These calculated values have been blurred a little, so none is exact.

The approximate r2SCAN number for the binding energy for (Al_Mg–B_Mg)[−1] from Al_Mg[+1] + B_Mg[−2] (positive means attraction) of Al incorporated on the Mg sublattice neighboring B incorporated on the Mg sublattice in rock-salt MgO (remark: Al_Mg–B_Mg(-1) has rearranged away from the named sites; Al_Mg–B_Mg can rearrange into a lower defect; some electrons of B_Mg(-2) may be the host's own) is 2.0 eV.
Next is La on Hf's site next to Zr on Hf's site in HfO2 (Pca21) (remark: the host may rearrange around La_Hf–Zr_Hf(+2); the host may rearrange around La_Hf(+2)), where approximate r2SCAN puts the binding energy for (La_Hf–Zr_Hf)[+2] from La_Hf[+2] + Zr_Hf[0] (positive means attraction) at 0.0 eV.
Q: What is the approximate r2SCAN binding energy for (Cd_In–V_In)[−3] from Cd_In[−1] + V_In[−2] (positive means attraction) for Cd on In's site next to a vacancy of In in zinc-blende InP (F-43m) (remark: Cd_In–v_In can rearrange into a lower defect; v_In can rearrange into a lower defect)? A: about -0.5 eV.
This section concerns Mo on In's site next to interstitial H in bixbyite In2O3 (Ia-3), whose binding energy for EF = Ev + Eg/2 (positive means attraction) in approximate HSE06 is -0.80 eV.
Using approximate HSE06, we find that the binding energy for (Ca_Al–V_Al)[−3] from Ca_Al[−1] + V_Al[−2] (positive means attraction) for Ca incorporated on the Al sublattice neighboring the Al vacancy in sapphire (Al₂O₃) (remark: Ca_Al–v_Al can rearrange into a lower defect; v_Al can rearrange into a lower defect) is 0.3 eV.
The binding energy for EF = Ev + Eg/2 (positive means attraction) for Ga incorporated on the Al sublattice neighboring Hf incorporated on the Al sublattice in wurtzite AlN, according to approximate HSE06, is 0.1 eV.
For Be on Al's site next to a vacancy of Al in wurtzite AlN (P63mc) (remark: Be_Al–v_Al(+1) can rearrange into a lower defect; the host may rearrange around Be_Al–v_Al(+1); Be_Al–v_Al can rearrange into a lower defect; v_Al can rearrange into a lower defect), the approximate PBE0 binding energy for (Be_Al–V_Al)[+1] from Be_Al[0] + V_Al[+1] (positive means attraction) is 0.87 eV.
For the binding energy for (Cl_O–Zr_Al)[−1] from Cl_O[+1] + Zr_Al[−1] + e⁻ (positive means attraction) of Cl on O's site next to Zr on Al's site in alpha-Al2O3 (R-3c) (remark: Cl_O–Zr_Al(-1) has rearranged away from the named sites; the host may rearrange around Cl_O–Zr_Al(-1)), approximate HSE06 yields about 2.1 eV.
With exchange and correlation described by approximate HSE06, the binding energy for (V_O–V_O)[0] from V_O[0] + V_O[0] (positive means attraction) for a vacancy of O next to a vacancy of O in θ-Al2O3 (C2/m) is about 0.35 eV.
The table lists the approximate HSE06 binding energy for (N_O–Ti_Hf)[0] from N_O[0] + Ti_Hf[0] (positive means attraction) for N incorporated on the O sublattice neighboring Ti incorporated on the Hf sublattice in zircon-type HfSiO₄ as 0.37 eV.
